Neural-network predictions for known or invented materials (not calculations).

With ML-DFT (r2SCAN), we obtain for the (Mn_Sc + Sc_Mn) defect complex in ScMn3Zn2S8 (C2/m) (charge: 0) an antisite pair formation energy (nearby sites) of -0.1 eV.
Calculations on the (Nb_Ta + Ta_Nb) defect complex in NbTaLi2O6 (R3) (charge: 0) with ML-DFT (r2SCAN) yield an antisite pair formation energy (nearby sites) of 0.0 eV.
Calculations on the (Al_Rh + Rh_Al) defect complex in Al4Rh2Sr5 (Pbam) (charge: 0) with ML-DFT (r2SCAN) yield an antisite pair formation energy (nearby sites) of 1.0 eV.
Calculations on the (Si_Cu + Cu_Si) defect complex in copper metasilicate (Pnma) (charge: 0) with ML-DFT (r2SCAN) yield an antisite pair formation energy (nearby sites) of 4.1 eV.
With ML-DFT (r2SCAN), we obtain for Al and W on each other's sites in WPt9Al2 (P4/mmm) (charge: 0) an antisite pair formation energy (nearby sites) of -0.2 eV.
Calculations on the (Ca_Ga + Ga_Ca) defect complex in GaY2CaO (P4/mmm) (charge: 0) with ML-DFT (r2SCAN) yield an antisite pair formation energy (nearby sites) of 3.9 eV.
Calculations on the (O_Ti + Ti_O) defect complex in TiTbO3F (P21/c) (charge: 0) with ML-DFT (r2SCAN) yield an antisite pair formation energy (nearby sites) of 9.6 eV.
Calculations on Al and Zr on each other's sites in Zr3Al (Pm-3n) (charge: 0) with ML-DFT (r2SCAN) yield an antisite pair formation energy (nearby sites) of 1.0 eV.
With ML-DFT (r2SCAN), we obtain for the (Ti_Zn + Zn_Ti) defect complex in zinc hexafluorotitanate (P-31c) (charge: 0) an antisite pair formation energy (nearby sites) of 1.7 eV.
With ML-DFT (r2SCAN), we obtain for the (Co_Cu + Cu_Co) defect complex in Co3Cu2Te24Ru9 (R3m) (charge: 0) an antisite pair formation energy (nearby sites) of 0.1 eV.
Calculations on the (Ag_Zn + Zn_Ag) defect complex in Zn12Ag3Ti (P4/mmm) (charge: 0) with ML-DFT (r2SCAN) yield an antisite pair formation energy (nearby sites) of -0.2 eV.
With ML-DFT (r2SCAN), we obtain for the (Zr_Ru + Ru_Zr) defect complex in Zr3RuSc2 (P63/mmc) (charge: 0) an antisite pair formation energy (nearby sites) of 1.3 eV.
Calculations on the (As_Y + Y_As) defect complex in yttrium arsenide (Fm-3m) (charge: 0) with ML-r2SCAN+rVV10 yield an antisite pair formation energy (nearby sites) of 10.0 eV.
With ML-DFT (r2SCAN), we obtain for the (Ru_P + P_Ru) defect complex in Ru3P4 (P-1) (charge: 0) an antisite pair formation energy (nearby sites) of 3.7 eV.
Calculations on the (Co_Ta + Ta_Co) defect complex in CoTa2S5 (Cmcm) (charge: 0) with ML-r2SCAN+rVV10 yield an antisite pair formation energy (nearby sites) of 2.4 eV.
Calculations on the (Pt_W + W_Pt) defect complex in Pt5W (P2/m) (charge: 0) with ML-DFT (r2SCAN) yield an antisite pair formation energy (nearby sites) of 0.6 eV.